Approximate values from a learned model for real and hypothetical materials

1. rhombohedral Fe₃Ru₂V₂ (R3m, no. 160): ML-r²SCAN bare plasma frequency ω_pl 2.94 eV
2. Hf3Ti3Sn14O40 (P-43m), (221) surface: ML-r²SCAN surface energy σ 1.43 J/m²
3. rhombohedral Ga₃NbO₁₂Sb₃ (R3̄, no. 148): ML-r²SCAN estimated band gap 0.65 eV
4. BaₓSr₁₋ₓHfO₃ (x = 0.5)/PbHfₓSn₁₋ₓO₃ (x = 0.25), (001) orientation, at the in-plane lattice constant of SrTiO₃: an ML model of a dielectric-dependent hybrid+SOC (remark: this method failed a lab check) valence band offset of Ba₀.₅Sr₀.₅HfO₃ with respect to PbHf₀.₂₅Sn₀.₇₅O₃ -0.90 eV
5. Cs2KAlF6 (Fm-3m): ML-r²SCAN bulk modulus 41.8 GPa
6. monoclinic Cr₂Fe₃Rh₄ (C2/m, no. 12): ML-r²SCAN bare plasma frequency ω_pl 3.40 eV
7. CoRu2Al3 (P4/mmm): ML-r²SCAN shear modulus 121 GPa
8. amorphous SiO₂/HfO₂ gate stack with 75% Dy–25% Eu oxide dipole layer: ML-r²SCAN (remark: a learned potential made the glass; this method failed a lab check; the HfO2 is largely crystalline) ΔV_th -0.406 V